ML-r²SCAN on a learned potential's paths predicts that F migration by the vacancy mechanism in NaBeF3 (space group C2/c) (charge: -1, path: the easiest) has a migration barrier of 0.18 eV.
ML-HSE06 predicts that K2UBr5 (space group Pnma) has an estimated band gap of 3.15 eV.
ML-r²SCAN with hybrid band edges predicts that amorphous Mg0.8Be0.2O1 on SiGe (remark: a learned potential made the glass; this method failed a lab check) has an electron barrier of 2.08 eV.
ML-r²SCAN+rVV10 with HSE06 band edges predicts that the ZrNi3(0001)/Ba2ZnO3(010) interface (remark: this method failed a lab check) has an electron barrier of 2.35 eV.
ML-HSE06 on a learned potential's paths gives O vacancy migration in MnO2 (manganese dioxide) (space group P-3m1) (ion charge: -2, path: the easiest) a migration barrier of 1.89 eV.
ML-r²SCAN with HSE06 band edges predicts that antisite P on the Li sublattice (P_Li) in LiSr4B3P6 (space group Im-3m) (defect formation energy minimized over growth conditions) (remark: further charges may be stable) has a formation energy with Fermi level in mid gap of 1.55 eV.
ML-r2SCAN gives the (111) facet of HfZnGa2 (space group P4/mmm) a work function of 4.50 eV.
ML-r2SCAN gives Ba12Rh6Sn (space group Im-3) a shear modulus of 9.0 GPa.